{"formula": "SrCaGaSnGe", "sg": "I4122", "xc": "ML-DFT-HSE06", "estimated band gap [eV]": 0.00}
{"formula": "FrNb3O8", "sg": "P21/m", "xc": "ML-DFT-HSE06", "estimated band gap [eV]": 4.61}
{"formula": "LiPb3SiSe4Br3", "sg": "P63", "xc": "ML-DFT-HSE06", "estimated band gap [eV]": 2.99}
{"formula": "Be4Ti3MoO12", "sg": "C2/m", "xc": "ML-DFT-HSE06", "estimated band gap [eV]": 1.58}
{"formula": "phosphoric anhydride", "sg": "C2221", "xc": "ML-DFT-HSE06", "estimated band gap [eV]": 7.28}
{"formula": "Mg3GeO5", "sg": "Cmcm", "xc": "ML-DFT-HSE06", "estimated band gap [eV]": 4.73}
{"formula": "Ti2Ag4SnSb2O13", "sg": "P2/c", "xc": "ML-HSE06+D3", "estimated band gap [eV]": 2.64}
{"formula": "Ba2SrAs2", "sg": "P21/c", "xc": "ML-DD-r2SCANH with spin-orbit coupling", "estimated band gap [eV]": 2.01}
{"formula": "Al27SbP26", "sg": "F-43m", "xc": "ML-DFT-HSE06", "estimated band gap [eV]": 2.04}
{"formula": "Ca5OS4", "sg": "R-3m", "xc": "ML-DFT-HSE06", "estimated band gap [eV]": 3.57}
{"formula": "SrCuSb2O5", "sg": "P-31m", "xc": "ML-DFT-HSE06", "estimated band gap [eV]": 0.66}
{"formula": "TaV7O", "sg": "I-4m2", "xc": "ML-DFT-HSE06", "estimated band gap [eV]": 0.00}
{"formula": "BaSc2TeO7", "sg": "P21/c", "xc": "ML-DFT-HSE06", "estimated band gap [eV]": 4.87}
{"formula": "Sr4Nb2O9", "sg": "Immm", "xc": "ML-DFT-HSE06", "estimated band gap [eV]": 4.36}
{"formula": "Sr2NbMoO6", "sg": "Fm-3m", "xc": "ML-DFT-HSE06", "estimated band gap [eV]": 1.01}
{"formula": "SnMo2O8", "sg": "P2/c", "xc": "ML-DD-r2SCANH with spin-orbit coupling", "estimated band gap [eV]": 4.70}